Surrogate-model predictions for materials that may not exist:

At the ML-HSE06 level, an yttrium-on-sulfur antisite (YS) in Bi3Y3Te8S (I-42m) (remark: further charges may be stable) shows a charge-state transition level (0/-1) referenced to the VBM of 0.86 eV.

At the ML-HSE06 level, Na2H8C7 (I-42m) shows a high-frequency dielectric constant of 2.70.

At the ML-r2SCAN with HSE06 band edges level, a chlorine-for-oxygen substitution (ClO) in copper indium oxide (CuInO2) (P6_3/mmc) (Δμ at the growth limit of lowest defect ΔHf) (remark: further charges may be stable) shows a midgap formation energy of 2.06 eV.

According to ML-RPBE, the Cu3Rh2Sr(101) surface (Cmcm) has a RPBE Ead(OH) of -0.72 eV.

According to ML-r²SCAN, SnZrSbO6 (I4cm) has a rigidity modulus of 83 GPa.

At the ML-r²SCAN level, the Al2LiGe(110) surface (Fm-3m) shows a r2SCAN Ead(H2O) of -0.57 eV.

At the ML-r2SCAN with HSE06 band edges level, a chlorine-for-oxygen substitution (ClO) in silicon pyrophosphate (SiP2O7) (P6_3/m) (remark: further charges may be stable) shows a charge-state transition level (+1/0) referenced to the VBM of 4.86 eV.

According to ML-DD-r2SCANH with spin-orbit coupling, RbAgNpS3 (P-1) has an estimated band gap Eg of 2.16 eV.

According to ML-DD-RSH-CAM, Te vacancy in CsPTeO5 (Fmmm) (remark: further charges may be stable) has a charge-state transition level (0/-1) referenced to the VBM of 2.92 eV.

At the ML-r2SCAN+rVV10 level, Ge-Se-Te glass (43 at.% Se and 8 at.% Te, balance Ge) (remark: a learned potential made the glass) shows a density (d) of 4.89 g/cm^3.

According to ML-r²SCAN, bismuth silicon oxide glass (Bi0.79Si0.21O1.605) (remark: a learned potential made the glass) has a static relative permittivity of 22.3.

According to ML-HSE06, Tm9Er3Te6C2Se3S (P-1) (remark: 4f levels left out) has an estimated band gap Eg of 0.00 eV.

At the ML-r2SCAN with HSE06's shift level, amorphous Ti52Ge48 oxynitride with 50% N (remark: a learned potential made the glass; this method failed a lab check) shows an estimated Tauc-plot optical bandgap of 3.05 eV.

At the ML model of a learned potential level, amorphous Ge12Sb12S57Se19 shows a mass per unit volume of 3.26 g/cm^3.

According to ML-r2SCAN+rVV10, ZnKPSe4 (I-4) has a hole effective mass of 1.28 m₀.

At the ML-PBEsol level, Fe2MgC2 (P222_1) shows a rigidity modulus of 89 GPa.

At the ML-r²SCAN level, the Pt6NiCr2(111) surface (Fmmm) shows a work function of 4.80 eV.

At the ML-r²SCAN level, CaTaSbO6 (P-31c) shows a rigidity modulus of 53 GPa.

According to ML-r²SCAN, Au2Ag8CaK (Pmmm) has a room-temperature resistivity of 8.1 uOhm cm.

According to ML-HSE06 with spin-orbit coupling where it matters, over all directions, KPCl6 (Immm) has an effective mass of electrons of 0.94 m₀.

According to ML-r²SCAN, a neutral missing indium atom (VIn) in In4CuSc5 (P4/mmm) (μ_In at the In-rich limit) has a ΔEf of 1.94 eV.

At the ML-r²SCAN level, Nd2O2Se (P-3m1) shows a directionally averaged lattice thermal conductivity κl at 300 K for a monoisotopic composition (Peierls–Boltzmann equation, r2SCAN) of 14.5 W/(m K).

According to ML-r2SCAN, from the Fermi surface, Au5B2 (C2/c) has a direction-averaged plasma frequency of 4.51 eV.

At the ML-r²SCAN level, Zr in the Co matrix (T = 550 K) shows a grain boundary segregation free energy of -1.00 eV.

According to ML-HSE06 + SOC, the GaP/AlAs0.8125P0.125Sb0.0625 heterojunction on a (001) GaAs substrate (remark: this method failed a lab check) has a ΔEc (AlAs0.8125P0.125Sb0.0625 relative to GaP) of 0.01 eV.

According to ML-r2SCAN with hybrid band edges, the Ge/a-N0.9Si0.1O2.45 interface (remark: a learned potential made the glass; this method failed a lab check) has a ΔEc (N0.9Si0.1O2.45 relative to Ge) of 2.94 eV.

According to ML-HSE06 + SOC, the Mg0.8125Hg0.1875S/In0.5625Ga0.4375As0.5625P0.4375 heterojunction on a (001) GaAs0.125P0.875 substrate (remark: this method failed a lab check) has a ΔEc (In0.5625Ga0.4375As0.5625P0.4375 relative to Hg0.1875Mg0.8125S) of -0.07 eV.

According to ML-r2SCAN with HSE06's shift, AlHfSiON glass (29.9 at.% Al, 11.3 at.% Hf, 4.1 at.% Si, 12.6 at.% O and 42.1 at.% N) (remark: a learned potential made the glass; this method failed a lab check) has an estimated Tauc-plot optical bandgap of 3.73 eV.

According to ML-HSE06, InTiGe (Pnma) has an estimated band gap Eg of 0.00 eV.

According to ML-r²SCAN, a neutral missing oxygen atom (VO) in barium aluminum niobate (Ba2AlNbO6) (Fm-3m) (μ_O at the O-rich limit) has a ΔEf of 6.59 eV.

According to ML-r2SCAN with HSE06 band edges, Nb3In on InGaP2(110) (remark: this method failed a lab check) has a ΦBn of 0.80 eV.

According to ML-HSE06 + SOC, the Cd0.4375Mg0.5625S0.875Te0.125/In0.5625Al0.0625Ga0.375As heterojunction on a (001) InAs0.375P0.625 substrate (remark: this method failed a lab check) has a ΔEv (Cd0.4375Mg0.5625S0.875Te0.125 relative to In0.5625Al0.0625Ga0.375As) of -1.21 eV.